BaHoSb (P6_3/mmc, no. 194) was studied in ML-r2SCAN (remark: 4f levels left out), where its predicted band gap equals 0.00 eV.